Output of a DFT surrogate for real and hypothetical materials:

amorphous Ge38Si5Se8S49 | an ML model of a learned potential | density ρ: 3.30 g/cm³
a-Ge17Sb13Se70 (at.%) | an ML model of a learned potential | density ρ: 4.39 g/cm³
a-Mg0.45Si0.34Sc0.14Y0.07O1.14N0.2 | an ML model of a learned potential | density ρ: 3.18 g/cm³
a-SiO2–Al2O3–Y2O3 (91.3 mol% SiO2, 5.4 mol% Al2O3, 3.3 mol% Y2O3) | an ML model of a learned potential | density ρ: 2.37 g/cm³
a-TeO2–Al2O3 (88.9 mol% TeO2, 11.1 mol% Al2O3) | an ML model of a learned potential | density ρ: 4.41 g/cm³
a-SiO2–Sc2O3–Ta2O5 (85.1 mol% SiO2, 11.5 mol% Sc2O3, 3.4 mol% Ta2O5) | an ML model of a learned potential | density ρ: 2.72 g/cm³
a-MgO–SiO2–Y2O3 (61.4 mol% MgO, 32.8 mol% SiO2, 5.8 mol% Y2O3) | an ML model of a learned potential | density ρ: 3.15 g/cm³
a-Y0.53Si0.47O1.58N0.1 | an ML model of a learned potential | density ρ: 4.01 g/cm³
a-La2O3–SiO2–MgO (49.3 mol% La2O3, 41.8 mol% SiO2, 9 mol% MgO) | an ML model of a learned potential | density ρ: 5.27 g/cm³
a-Y2O3–Al2O3–SiO2 (32.8 mol% Y2O3, 27.2 mol% Al2O3, 40 mol% SiO2) | an ML model of a learned potential | density ρ: 3.81 g/cm³
amorphous Al38Si32Mg30 oxide | an ML model of a learned potential | density ρ: 2.67 g/cm³
amorphous Al85La15 oxide | an ML model of a learned potential | density ρ: 3.62 g/cm³
a-As31Sb4Se24S41 (at.%) | an ML model of a learned potential | density ρ: 3.51 g/cm³
a-Al24Ge12As4Te60 (at.%) | an ML model of a learned potential | density ρ: 4.84 g/cm³
a-SiO2–Al2O3–La2O3 (81.7 mol% SiO2, 14.8 mol% Al2O3, 3.6 mol% La2O3) | an ML model of a learned potential | density ρ: 2.56 g/cm³
a-Ga25Si9As14S52 (at.%) | an ML model of a learned potential | density ρ: 3.08 g/cm³